Estimates, from a fitted model

ML-estimated band-gap energy [electron volts]
Ca2Cu3P8O19: 3.1
Cd3H8C14N10O6: 3.6
Ga1.9Al0.1O3: 5.1
NAg4Ag2AsO4: 1.4
Ba3Ho2(PSe4)4: 2.2
Li1.9Na0.1GePbS4: 2.4
TbH2BrO2: 5.3
Ta2Cu3O8: 2.5
Na3WClS4: 3.1
KZn2BF2O3: 6.0
orthorhombic SrPbS3 [Pnma, No. 62]: 1.4
Cs1.99K0.01AgBiBr6: 2.1
Ce2CoO6V: 0.67
Sr3Sn0.33Bi2.67Se8: 0.8
Eu0.84Ba0.16O: 1.2
Na2In2Ge0.1Si0.9S6: 3.3
RbSc0.9Pr0.1Cr2O8: 2.4
GaAgGe3S8: 2.8
Zn0.47Co0.53S: 1.8
Ba3FeP3: 0.42
Rb0.8Cd1.6Se0.9Te0.1S: 2.2
Ce8Bi2S15 [I41cd]: 1.5
Sr4Sb2O: 1.3
Sr0.15Ba0.85Ti2O5: 3.4